## a-Al0.52Ba0.48O0.344N0.611
ML-r2SCAN+rVV10 results
remark: a learned potential made the glass
formation energy E_f: -1.90 eV atom⁻¹

## a-V18Sb21Se29Te32
ML-r2SCAN+rVV10 results
remark: a learned potential made the glass
formation energy E_f: -0.27 eV atom⁻¹

## amorphous 55Y2O3-45ZrO2 (mol%)
ML-r2SCAN+rVV10 results
remark: a learned potential made the glass
formation energy E_f: -3.77 eV atom⁻¹

## a-Si56N44 (ρ = 2.467 g/cm³)
ML-r2SCAN+rVV10 results
remark: a learned potential made the glass
formation energy E_f: -0.68 eV atom⁻¹

## a-Si0.85La0.08Ba0.07O0.405N0.99
ML-r2SCAN+rVV10 results
remark: a learned potential made the glass
formation energy E_f: -1.67 eV atom⁻¹

## a-Si35Bi25Se40
ML-r2SCAN+rVV10 results
remark: a learned potential made the glass
formation energy E_f: -0.17 eV atom⁻¹

## amorphous As9Se80Te11
ML-r2SCAN+rVV10 results
remark: a learned potential made the glass
formation energy E_f: 0.08 eV atom⁻¹

## a-Al35Fe20Si26B19
ML-r2SCAN results
remark: a learned potential made the glass
formation energy E_f: 0.00 eV atom⁻¹